Machine-learning estimates, not calculations

compound & case & functional & remark & result \\
\hline
corundum (Al2O3) & complex of selenium substituting for oxygen and a hydrogen interstitial & ML-HSE06 & shallow levels aren't counted & transition level for +3/+2 relative to the VBM 0.99 eV \\
monoclinic HfO2 & Mn on Hf's site next to interstitial Cu & ML-HSE06 & shallow levels aren't counted & transition level above valence band (0/-1) 3.12 eV \\